Surrogate-model predictions

We ran ML-predicted r²SCAN+rVV10 on the Mg2Si(111) (Fm-3m)/BaMg2P2(0001) (P-3m1) interface and found that its work of separation is 1.68 J/m².
We ran ML-predicted r²SCAN+rVV10 on the Fe3Si(110) (Fm-3m)/HoS(100) (Fm-3m) interface and found that its work of separation is 2.06 J/m².
We ran ML-predicted r²SCAN+rVV10 on the Nb5Se4(110) (I4/m)/TaB2(10-12) (P6/mmm) interface and found that its work of separation is 2.04 J/m².
When the IrO2(101) (P42/mnm)/Ir(111) (Fm-3m) interface is calculated with ML-predicted r²SCAN+rVV10, the work of separation is 2.75 J/m².